Machine-learning estimates, not calculations

surrogate r2SCAN gives Ca migration by the interstitial mechanism in InGaZnO4 (P2/m) (ordered crystalline, charge +2) a migration barrier of 1.15 eV.